All results below come from a machine-learned surrogate that estimates what the named method would give; none is a calculation or measurement. Some random noise has been added.

Our ML-estimated HSE estimate of the defect-defect binding energy for a complex of the nickel adatom and a single niobium adatom at nearest-neighbour separation in single-layer molybdenum ditelluride (remark: all defects neutral) is 2.1 eV.
Property: E$_{b}$ (neutral defects, positive means attraction); system: interstitial tantalum complexed with substitutional yttrium on the zirconium site in ordered Hf$_{0.5}$Zr$_{0.5}$O$_{2}$ (Pc, alloy with ordered site occupancy); ML-estimated HSE value: 4.8 eV.
We report the ML-estimated HSE binding energy of the complex for neutral defects (positive means attraction) for In substituting for Mo neighboring Cu substituting for Mo (In_Mo–Cu_Mo) in 2H-MoS2 (P63/mmc, No. 194) as 1.0 eV.
Modelling Sb on Zn's site next to interstitial F in InGaZnO4 (P2/m, an ordered alloy) with ML-estimated HSE, one finds that the pair binding energy (positive means attraction) for neutral defects is 4.0 eV.
The binding energy (positive if they attract) (between neutral defects) that ML-estimated HSE assigns to Ag$_\text{i}$–F$_\text{i}$ in tetragonal tin monoxide is about 0.8 eV.
For S on O's site next to Sr on In's site in InGaZnO4 (P2/m, an ordered alloy), we find the ML-estimated HSE binding energy of the complex (energy released on pairing) for neutral defects to be about 0.1 eV.
For Co on C's site next to F on C's site in C (Fd-3m), the binding energy (positive if they attract) (between neutral defects) at the ML-estimated HSE level of theory is 5.60 eV.
Based on ML-estimated HSE, the binding energy Eb (> 0 is attractive) for neutral defects for Te on O's site next to interstitial B in theta-Al2O3 (C2/m) is estimated at -0.4 eV.
At the ML-estimated HSE level, the complex binding energy for neutral defects (energy released on pairing) for the Scᵢ–F_Sb pair in GaSb (gallium antimonide) is about 1.9 eV.
The ML-estimated HSE number for the binding energy (positive if they attract) (between neutral defects) of the complex formed by C on the O site and Nb at an interstitial site in monoclinic HfO2 is about 5.87 eV.
